compound, space group, case, functional, remark, result
(10-11)-oriented Bi2Na3SbSr3 surface, P-62m, -, ML-r2SCAN+rVV10, -, ionization potential (IP) 3.00 eV
cubic ZnTe(100)/trigonal BaMg2Bi2(0001) heterostructure, -, -, ML-r2SCAN+rVV10 with HSE06 band edges, -, band offset VBM(ZnTe) − VBM(BaMg2Bi2) -0.81 eV
Co alloyed with Zr (T = 750 K), -, -, ML-r²SCAN, -, free energy of solute segregation to grain boundaries -0.98 eV
(102)-oriented CuGaZn2 surface, P4/mmm, -, ML-RPBE, -, DFT-RPBE adsorption energy E_ads of H 0.29 eV
As3Be2PSn2, C2, point defect V_As, ML-r2SCAN with HSE06 band edges, further charges may be stable, transition level ε(0/-) measured from the VBM 0.83 eV
Cs2O, P-3m1, -, ML-HSE, -, predicted energy gap 2.13 eV
MoSSe monolayer (Se side down) supported on Ir(111), -, -, ML-r2SCAN+rVV10, -, unrelaxed work of separation W_sep 1.17 J/m2
(112)-oriented GeO8PbSe2 surface, I-4, -, ML-r²SCAN, -, surface energy γ 0.43 J/m2
InSn3, I4/mmm, -, ML-r²SCAN, -, shear elastic modulus 8.9 GPa
Mg3Ti in contact with a-HfO2, -, -, ML-r²SCAN, a learned potential made the glass; this method failed a lab check, metal gate effective work function 3.30 eV
C16H13N3O, Pc, -, ML-r2SCAN+rVV10, -, mh* 7.3 m_e
ordered Ba0.25Sr0.75Au, Im-3m, -, ML-r²SCAN, -, shear elastic modulus 18.1 GPa